ML estimates for known or invented materials (not simulated directly)

ML-DFT (r2SCAN) run on AsGaPt (#62) finished: rms Fermi velocity = 6.27 ×10⁵ m/s
ML-DFT (r2SCAN) run on IrPdTiZn (#47) finished: rms Fermi velocity = 4.84 ×10⁵ m/s
ML-DFT (r2SCAN) run on WRh5Zn4 (P4/mmm) finished: rms Fermi velocity = 5.59 ×10⁵ m/s
ML-r2SCAN+rVV10 run on AlTe4Y2 (#227) finished: rms Fermi velocity = 4.66 ×10⁵ m/s
ML-r2SCAN+U run on Cs2ScV3F12 (R-3m) finished: rms Fermi velocity = 1.07 ×10⁵ m/s
ML-DFT (r2SCAN) run on ScRuBiP2 (I-4m2) finished: rms Fermi velocity = 5.96 ×10⁵ m/s
ML-DFT (r2SCAN) run on CuGeNi (#194) finished: rms Fermi velocity = 7.26 ×10⁵ m/s
ML-DFT (r2SCAN) run on ordered Zn2In0.5Ga0.5 (#12) finished: rms Fermi velocity = 12.8 ×10⁵ m/s
ML-DFT (r2SCAN) run on ZrAgZn (P63/mmc) finished: rms Fermi velocity = 5.67 ×10⁵ m/s
ML-r2SCAN+rVV10 run on S12Sn5Sr3 (#230) finished: rms Fermi velocity = 3.33 ×10⁵ m/s
ML-DFT (r2SCAN) run on Ag4AsGa4 (I4/mmm) finished: rms Fermi velocity = 9.4 ×10⁵ m/s
ML-DFT (r2SCAN) run on Cs14Pd7Rh21Sb28ScTc2 (#6) finished: rms Fermi velocity = 3.20 ×10⁵ m/s